Learned estimates of DFT results for real and hypothetical materials (not calculations)

Pt host with P solute at T = 500 K by ML-r²SCAN -> free energy of segregation to grain boundaries -1.46 eV
Ta host with S solute at T = 550 K by ML-r²SCAN -> free energy of segregation to grain boundaries -2.33 eV
Ag host with Br solute at T = 750 K by ML-r²SCAN -> free energy of segregation to grain boundaries -0.50 eV
Nb in Pt at 700 K by ML-r²SCAN -> free energy of segregation to grain boundaries -0.06 eV